Output of a DFT surrogate for real and hypothetical materials (not first-principles results).

crystal	symmetry	case	theory	direction-averaged surface stress (tensile positive) [N/m]
O4 Ta1 Tm1(10-1) slab	P2/c, no. 13	-	ML-r²SCAN	2.49
Bi1 F1 Mg1 O2(001) slab	P21/m, no. 11	-	ML-r²SCAN	0.59
Mo2 O6 Y1(100) slab	P-1, no. 2	-	ML-r2SCAN+U	0.17
YMn2Ge2	I4/mmm	(001) surface	ML-r²SCAN	0.54
Al4 Ca6 Fe14 Ga8 Rh1(100) slab	P4mm, no. 99	-	ML-r²SCAN	0.70
Au2FeN	Fm-3m	(110) surface	ML-r²SCAN	1.89
Ca1 Mg2 Ni9(0001) slab	R-3m, no. 166	-	ML-r²SCAN	1.66
La4 Ra1 S3(100) slab	I4/mmm, no. 139	-	ML-r2SCAN+rVV10	0.85
In1 Na1 Nb3(111) slab	Pm-3m, no. 221	-	ML-r²SCAN	1.36
Ba1 H1 O2 Y1(001) slab	P4/mmm, no. 123	-	ML-r²SCAN	0.45
HgZnSeS	R3m	(11-20) surface	ML-r2SCAN+rVV10	0.34
Cu1 Ga2 Sb1 Se2(100) slab	I-4m2, no. 119	-	ML-r²SCAN	0.56
Gd2Mo3O12	C2/c	(010) surface	ML-r²SCAN	0.73
Mn2SnS4	Pnma	(100) surface	ML-r²SCAN	-0.53
O5 Sr3 Zr1(010) slab	P-1, no. 2	-	ML-r²SCAN	0.54
Ca3 Ni1 O9 Sb2(0001) slab	P63/mmc, no. 194	-	ML-r2SCAN+U	-1.53
Al1 As1 Cu1 O5(101) slab	Pnma, no. 62	-	ML-r2SCAN+U	0.49
Co2TiSb	P-31m	(10-10) surface	ML-r²SCAN	2.57
Ag2 Au4 Sr3(010) slab	C2/m, no. 12	-	ML-r2SCAN+rVV10	0.47
Cs2 Cu1 Se4 Ta1(010) slab	Fddd, no. 70	-	ML-r²SCAN	-0.02
La2Se	I4/mmm	(101) surface	ML-r2SCAN+rVV10	0.85
Cr1 Sn2(010) slab	Fddd, no. 70	-	ML-r²SCAN	0.77
Bi1 La1 Pt1 Ta4 Ti3(100) slab	P4/mcc, no. 124	-	ML-r²SCAN	1.34
P2 Ta1(20-1) slab	C2/m, no. 12	-	ML-r²SCAN	1.43
Au1 In1 Sc1 Zr1(001) slab	P4mm, no. 99	-	ML-r²SCAN	1.10
Ge1 Mn2 N2 Si1(010) slab	P-1, no. 2	-	ML-r²SCAN	1.28
Ba4 Bi2 O1(411) slab	I4/mmm, no. 139	-	ML-r²SCAN	0.21
S3 Sb1(001) slab	P21212, no. 18	-	ML-r2SCAN+rVV10	-0.01
Al6 Au1 Ge4 Y2(01-15) slab	R-3m, no. 166	-	ML-r²SCAN	1.10
Al1 Fr6 Li3 Sb4(120) slab	Pbam, no. 55	-	ML-r2SCAN+rVV10	0.11
Cu2 Ni5(31-1) slab	C2/m, no. 12	-	ML-r²SCAN	2.20
Fe3Sn	P63/mmc	(10-11) surface	ML-r²SCAN	1.55